Surrogate-model predictions

{"compound": "4H-SiC", "system": "1NN complex of substitutional S on the C site with substitutional Cl on the C site", "method": "ML-predicted HSE06", "remark": "shallow levels aren't counted", "position of the +5/+4 level above the VBM [eV]": 1.02}
{"compound": "diamond (C)", "system": "interstitial H directly beside a single Ni interstitial", "method": "estimated HSE06", "pair binding energy (H_i(-1) + Ni_i(0) → H_i–Ni_i(-1)) [eV]": 1.31}
{"compound": "monoclinic HfO2", "space_group": "P21/c", "system": "nearest-neighbor pair of substitutional I on the O sublattice and Fe at a Hf site", "method": "ML-predicted HSE06", "binding energy (positive if they attract) (Fe_Hf(-2) + I_O(+1) → Fe_Hf–I_O(-1)) [eV]": 1.77}
{"compound": "rock-salt MgO", "system": "Ca occupying one Mg site immediately neighbouring substitutional Lu on the Mg site", "method": "ML-predicted HSE06", "binding energy when E_F lies at the valence band's top [eV]": -0.09}